Estimates from a network trained on simulations for real and hypothetical materials (not first-principles results).

Pb4Bi2Te7 in R-3m, temperature: 300 / ML-DFT (r2SCAN) / κ_L (avg., isotopically pure, 300 K, r2SCAN-BTE) 0.86 W/m·K
amorphous Ge0.05As0.27Te0.3S0.38 / ML-r²SCAN with HSE06's shift (remark: a learned potential made the glass; this method failed a lab check) / estimated Tauc gap energy E_T 1.06 eV
Be2Ge2SbAs3 in C2, 300 K / ML-DFT (r2SCAN) / κ_lat without phonon-isotope scattering 38 W/m·K
GaN (000-1) with a PtSn4 overlayer / ML-r²SCAN with HSE06 band edges (remark: this method failed a lab check) / φ_Bn 1.28 eV